crystal; symmetry; method; remark; result
C26H26Cl2N4O2; P-1; ML-r2SCAN+rVV10; -; electron band mass 6.0 m_0
Ca3Fe4O9; Cmm2; ML-r²SCAN; -; εs 17.4
a-Mg2Sc2O5 gate dielectric on WSe2 monolayer; -; ML-r2SCAN with hybrid band edges; "a learned potential made the glass; this method failed a lab check"; ΔEc (insulator relative to the semiconductor) 2.44 eV
La3Cr4AmO12; Pm; ML-r2SCAN+U; -; E_form -3.13 eV atom⁻¹
AlAs0.75P0.25/In0.5Al0.4375Ga0.0625P on GaAs(110); -; ML-HSE06 with spin–orbit coupling; this method failed a lab check; conduction band discontinuity ΔEc (positive if higher in the second layer) 0.12 eV
glassy La0.57Si0.43OxNy (N/(N+O) = 0.09); -; an ML model of a learned potential; -; mass density (ρ) 4.96 g/cm3
BaF2(110) (fluorite type)–Ir(001) interface; -; ML-r2SCAN+rVV10 with HSE06 band edges; -; Schottky barrier Φn 4.33 eV
La2SbP; R-3m; ML-r2SCAN+rVV10; -; bulk elastic modulus 66 GPa
film of crystalline Re on a-HfSiO4; -; ML-r²SCAN; a learned potential made the glass; rigid work of separation 1.24 J/m²
glassy Hf0.83Mg0.08Al0.09O1.875; -; ML-r2SCAN+rVV10; a learned potential made the glass; mass density (ρ) 8.77 g/cm3
YTaO4(010) (M′-fergusonite type)–Cd(0001) interface; -; ML-r2SCAN+rVV10 with HSE06 band edges; -; Schottky barrier Φn 0.96 eV
CuMg15S16; I4/mmm; ML-r2SCANh; -; E_form -1.62 eV atom⁻¹